Estimated by a model fitted to DFT

[ML-estimated r²SCAN+rVV10] Re(0001)/pseudobrookite-type Ta3N5(011) interface (remark: this method failed its lab check): work of separation = 2.07 J/m2
[ML-estimated r²SCAN+rVV10] cubic V3Ge(100)/rock-salt ThGe(100) interface: work of separation = 2.49 J/m2
[ML-estimated r²SCAN+rVV10] MAX-phase Ti2GaN(0001)/rhombohedral KErTe2(10-14) interface (remark: this method failed a lab check: work of separation): work of separation = 1.64 J/m2
[ML-estimated r²SCAN+rVV10] cubic Ta3Al2C(100)/hexagonal MnSb(10-10) interface: work of separation = 2.48 J/m2
[ML-estimated r²SCAN+rVV10] Ce(111)/In2O3(0001) (corundum type) interface (remark: this method failed a lab check: a work of adhesion's change between two substrates): work of separation = 2.99 J/m2
[ML-estimated r²SCAN+rVV10] Pnma Ca2GeO4(100) on Pmn21 AgCd2GaS4(110): work of separation = 0.65 J/m2
[ML-estimated r²SCAN+rVV10] face-centered cubic Al(110)/orthorhombic BiInO3(010) interface (remark: this method failed a lab check: work of separation): work of separation = 1.83 J/m2
[ML-estimated r²SCAN+rVV10] orthorhombic Cu3Ge(001)/orthorhombic PdSi(101) interface: work of separation = 2.53 J/m2
[ML-estimated r²SCAN+rVV10] C2/c Cu6Sn5(001) on Im-3m K(100): work of separation = 1.18 J/m2
[ML-estimated r²SCAN+rVV10] I4/m Nb5Se4(100) on P4/mcc NbTe4(100): work of separation = 0.44 J/m2
[ML-estimated r²SCAN+rVV10] hexagonal WN(10-10)/Pu2C3-type Y2C3(100) interface: work of separation = 2.23 J/m2
[ML-estimated r²SCAN+rVV10] cubic HfC(100)/orthorhombic NiSi(011) interface: work of separation = 2.7 J/m2
[ML-estimated r²SCAN+rVV10] orthorhombic CoB(210)/cubic CdTe(110) interface (remark: this method failed a lab check: work of separation): work of separation = 1.04 J/m2
[ML-estimated r²SCAN+rVV10] fcc Cu(111)/monoclinic Pd5B2(100) interface: work of separation = 3.09 J/m2
[ML-estimated r²SCAN+rVV10] body-centered cubic Nb(100)/monoclinic Zn2V2O7(021) interface (remark: this method failed a lab check: work of separation): work of separation = 3.13 J/m2
[ML-estimated r²SCAN+rVV10] tetragonal Nb3B2(100)/tetragonal WSi2(001) interface: work of separation = 4.74 J/m2
[ML-estimated r²SCAN+rVV10] cubic CoSi2(110)/oP10-CrB4(101) interface: work of separation = 3.28 J/m2
[ML-estimated r²SCAN+rVV10] tetragonal MoO2(101)/cubic SrTiO3(110) interface (remark: this method failed a lab check: work of separation): work of separation = 1.34 J/m2
[ML-estimated r²SCAN+rVV10] Mn5Si3-type Ti5Si3(0001)/rhombohedral SbI3(0001) interface (remark: this method failed a lab check: work of separation): work of separation = 2.03 J/m2
[ML-estimated r²SCAN+rVV10] hexagonal Re(10-10)/orthorhombic PbCl2(001) interface (remark: this method failed a lab check: work of separation): work of separation = 1.11 J/m2
[ML-estimated r²SCAN+rVV10] Pb(111)/fluorite-type ThO2(110) interface (remark: this method failed a lab check: a work of adhesion's change between two substrates): work of separation = 0.58 J/m2
[ML-estimated r²SCAN+rVV10] cubic ZnS(111)A/layered LiNbO2(0001) interface: work of separation = 0.78 J/m2
[ML-estimated r²SCAN+rVV10] hexagonal NiAs(10-10)/tetragonal NbAs(001) interface: work of separation = 3.17 J/m2
[ML-estimated r²SCAN+rVV10] Pnma Ir2Si(001) on Fm-3m Ar(100) (remark: this method failed a lab check: work of separation): work of separation = 0.22 J/m2